La2MgGa (P4/mmm, no. 123) was studied in ML-DFT-r2SCAN, where its L* equals 82.0.